Estimates, from a fitted model

For each compound: ML-estimated band gap [electronvolts]; ML-estimated atomic volume [Å³]; ML-estimated highest Γ-point phonon frequency [cm^-1]; ML-estimated incompressibility [GPa]; ML-estimated enthalpy of formation [eV/atom]
Ce2NbNO4 is 1.88 14.15 750 144 -3.15
NaIn3O5 is 3.31 12.48 613 134 -1.90
Rb2SBr4I2 is 1.84 35.6 306 13.6 -0.88
Na1.1Ag0.9MoO4 is 3.38 14.12 873 57 -1.72
CaCuOS is 1.59 16.91 609 65 -1.68
K3Co0.25Ir0.75C6N6 is 5.07 18.70 2126 22.6 -0.25
Cd4N2Br0.6I2.4 is 2.05 24.7 649 41.3 -0.30
LiSi2Sb3 is 0.95 26.7 415 45.9 -0.10
CuIn0.8Ga0.2Se2 is 1.10 23.8 236 58 -0.53
Ge0.5Si0.5O2 is 6.80 12.83 1077 45.4 -2.56
KSb0.85Y0.15Se2 is 1.42 30.8 232 20.9 -0.89
Rb2RuCl6 is 1.71 27.0 346 14.6 -1.51
Tm0.96Bi0.04PO4 is 7.31 11.83 1074 153 -3.34
ZnYb2Se4 is 1.82 25.8 222 59 -1.61
Ag3S0.9O0.1Br is 1.11 21.8 325 45.5 -0.25
Bi0.9La0.1InO3 is 2.86 13.98 620 127 -1.67
La2ZnBO6 is 4.55 11.98 1058 145 -3.16
In2PbS5Zn is 2.19 22.7 354 46.8 -0.72
HgTe0.2Se0.8Br is 2.06 29.6 258 21.0 -0.39
Mg1.28Ti0.72N2 is 2.23 10.81 738 146 -1.35
Pd3PO4F3 is 2.20 13.04 1092 71 -1.60
La4Si3Se6O6 is 3.04 20.1 854 63 -2.58
tetragonal CoBaSeF (#129) is 1.32 20.3 301 56 -2.15
CdAl1.88In0.12S4 is 3.77 22.7 452 44.8 -1.17
B6N0.25As0.75 is 3.09 8.87 1142 162 -0.23
CuMgS2 is 1.49 19.04 380 70 -0.92
Cs2Na0.96Li0.04VCl6 is 2.65 27.6 331 20.9 -2.04
Mg0.04Sr2.96In2N4 is 1.55 17.64 585 87 -0.63
Zn0.01Be0.99Se is 3.99 17.09 537 88 -0.94
Tb8Sb2Se15 is 1.26 24.6 212 68 -1.70
Sr2Cu0.99Fe0.01O3 is 1.46 14.49 564 114 -2.36
PdCl4 (palladium tetrachloride) is 1.42 24.2 427 15.7 -0.41